Estimates for ideal, clean interfaces

With ML-r²SCAN+rVV10, we obtain for the MoSi₂(110)/GaP(110) interface (remark: this method failed a lab check: work of separation) a work of separation (WoS) of 1.61 J/m2. Calculations on the CaH₂(011)/PtS(110) interface with ML-r²SCAN+rVV10 yield a work of separation (WoS) of 2.39 J/m2.